Properties predicted by machine learning for materials that may not exist

With ML-DFT (r2SCAN), we obtain for Fe14WAg in P4/mmm a ρλ along the worst axis of 16 ×10⁻¹⁶ Ω m².

Calculations on orthorhombic TiWP in Pnma, #62 with ML-DFT (r2SCAN) yield a ρλ along the worst axis of 18 ×10⁻¹⁶ Ω m².

Calculations on tetragonal VTi5B4 in P4/m, #83 with ML-DFT (r2SCAN) yield a ρλ along the worst axis of 21 ×10⁻¹⁶ Ω m².

With ML-DFT (r2SCAN), we obtain for Mg3GeO in Cmcm a ρλ along the worst axis of 136 ×10⁻¹⁶ Ω m².

With ML-DFT (r2SCAN), we obtain for orthorhombic TiCaB in Pnma, #62 a ρλ along the worst axis of 76 ×10⁻¹⁶ Ω m².

With ML-DFT (r2SCAN), we obtain for Ga5TcP in P4/mmm a ρλ along the worst axis of 17 ×10⁻¹⁶ Ω m².

Calculations on Ca2CoIn3Ge4 in P-4m2 with ML-DFT (r2SCAN) yield a ρλ along the worst axis of 103 ×10⁻¹⁶ Ω m².

Calculations on orthorhombic ZrAlSi in Cmcm, #63 with ML-DFT (r2SCAN) yield a ρλ along the worst axis of 19 ×10⁻¹⁶ Ω m².

With ML-DFT (r2SCAN), we obtain for trigonal CoNi5PdPt in P-3m1, #164 a ρλ along the worst axis of 12 ×10⁻¹⁶ Ω m².

With ML-r²SCAN+rVV10, we obtain for monoclinic Zr4PTh5 in C2/m, #12 a ρλ along the worst axis of 25 ×10⁻¹⁶ Ω m².

Calculations on monoclinic Y3Fe2Co4 in C2/m, #12 with ML-DFT (r2SCAN) yield a ρλ along the worst axis of 44 ×10⁻¹⁶ Ω m².

With ML-DFT (r2SCAN), we obtain for hexagonal AgGa6Al2 in P-6m2, #187 a ρλ along the worst axis of 8 ×10⁻¹⁶ Ω m².

Calculations on monoclinic Ba4Ga2O in P21/m, #11 with ML-DFT (r2SCAN) yield a ρλ along the worst axis of 100 ×10⁻¹⁶ Ω m².

With ML-DFT (r2SCAN), we obtain for rhombohedral In8P3OMo4 in R-3m, #166 a ρλ along the worst axis of 58 ×10⁻¹⁶ Ω m².

Calculations on Sr2Zn2Al15 in P3m1 with ML-DFT (r2SCAN) yield a ρλ along the worst axis of 20 ×10⁻¹⁶ Ω m².

With ML-DFT (r2SCAN), we obtain for Ni2FeAl in P4/mmm a ρλ along the worst axis of 12 ×10⁻¹⁶ Ω m².